# Approximate values from a learned model for real and hypothetical materials (not calculations)

When PbBiCrTiO6 [R3] is calculated with ML-r²SCAN+U and HSE06, the low-frequency dielectric constant is 52.1.